Surrogate-model predictions

m-HfO2, O monovacancy and interstitial Ni on neighbouring sites by ML-estimated HSE06 => charge-neutral pair binding energy 1.09 eV
zircon (ZrSiO4), Hf-on-Zr substitution as a nearest neighbour of P at a site normally held by O by estimated HSE06 => complex binding energy, Hf_Zr(0) + P_O(0) → Hf_Zr–P_O(0) 0.16 eV
wurtzite AlN [P63mc], Ga on the Al site beside a Fe atom occupying an Al site by estimated HSE06 => binding energy (positive if they attract) (Fe_Al(-1) + Ga_Al(0) → Fe_Al–Ga_Al(-1)) -0.01 eV
wurtzite GaN [P63mc], complex of a Fe atom occupying a Ga site and Zr replacing a Ga atom by ML-HSE06 => neutral complex dissociation energy 1.15 eV
zinc-blende GaAs, Fe substituting for Ga as a nearest neighbour of one Nb atom in place of a host Ga atom by ML-predicted HSE06 => binding energy in the neutral charge state 0.65 eV
α-quartz SiO2, substitutional Y on the Si sublattice next to the O vacancy by surrogate HSE06 => binding energy associated with Y_Si(-1) + v_O(+2) → Y_Si–v_O(+1) 4.91 eV
bulk 2H-WSe2, interstitial F next to a Li_i interstitial by estimated HSE06 => binding energy at E_F = mid-gap 0.56 eV
C [Fd-3m], first-neighbour pair formed by Zn on the C sublattice and a single Na interstitial by ML-HSE06 => stabilization energy of the pair in Zn_C(-1) + Na_i(+1) → Zn_C–Na_i(0) 2.35 eV
bixbyite In2O3 [Ia-3], Ca_In-Co_i pair by estimated HSE06 => binding energy at E_F = mid-gap 1.16 eV
2H-WS2 [P63/mmc], complex of a single Hf atom replacing W and one Ta atom in place of a host W atom at nearest-neighbour separation by surrogate HSE06 => binding energy (positive if they attract) (Fermi level at the valence band's top) -0.03 eV
β-Ga2O3, complex of an extra, interstitial Na atom and interstitial Ni by ML-estimated HSE06 => binding energy with pair and constituents neutral 0.16 eV
cubic Sc2O3 [Ia-3], interstitial chromium beside lithium on the scandium site by surrogate HSE06 => pair binding energy for a Fermi level at the conduction band's bottom 0.25 eV
quartz-type GeO2, In on Ge's site next to interstitial N by ML-predicted HSE06 => binding energy of the -2 complex -0.72 eV
SiGe, ordered as zinc blende (the real alloy is random), 1NN complex of an interstitial F atom with Li at an interstitial site by ML-estimated HSE06 => binding energy (positive if they attract) (F_i(+1) + Li_i(+1) → F_i–Li_i(+2)) -0.04 eV
α-Al2O3, K interstitial next to one N atom in place of a host O atom by ML-HSE06 => binding energy (positive if they attract) (N_O(0) + K_i(+1) → N_O–K_i(+1)) 0.2 eV
HfZrO4 [Pc], Sr_Hf-K_i pair, an ordered alloy by ML-estimated HSE06 => binding energy (positive if they attract) (Sr_Hf(+1) + K_i(+1) → Sr_Hf–K_i(+2)) 0.24 eV
3C-SiC, nearest-neighbour pair of Sn on the C sublattice and a vacancy on the C sublattice by estimated HSE06 => binding energy with the Fermi level at mid-gap 1.91 eV
monoclinic ZrO2, complex of Y substituting for Zr and a single Ag atom replacing Zr at nearest-neighbour separation by ML-predicted HSE06 => pair binding energy at total charge 0 0.87 eV
rutile TiO2, La_Ti-Mg_Ti complex by ML-HSE06 => E_B (neutral) 0.64 eV
h-BN [P63/mmc], Zr on B's site next to interstitial vanadium (V, which isn't a vacancy) by ML-predicted HSE06 => pairing energy (Zr$_{B}$′ + vanadium$_{i}^{×}$ ⇌ (Zr$_{B}$-vanadium$_{i}$)′, positive if bound) 2.06 eV
tetragonal SrTiO3 [I4/mcm], phosphorus replacing a titanium atom beside a magnesium atom occupying a titanium site by estimated HSE06 => binding energy, neutral complex from neutral partners 2.52 eV
crystalline InGaZnO4, with Ga and Zn ordered in rows, nearest-neighbour configuration of Sc occupying one Ga site and a single Fe atom replacing Zn by ML-estimated HSE06 => binding energy (positive if they attract) (Fe_Zn(+1) + Sc_Ga(0) → Fe_Zn–Sc_Ga(+1)) 0.07 eV
silicon, nearest-neighbour configuration of a vacancy on the Si sublattice and Cr at an interstitial site by ML-estimated HSE06 => association energy for v_Si(-1) + Cr_i(+1) → v_Si–Cr_i(0) 2.44 eV
wurtzite ZnO [P63mc], Nb occupying one Zn site and In on the Zn sublattice side by side by surrogate HSE06 => binding energy with pair and constituents neutral -0.4 eV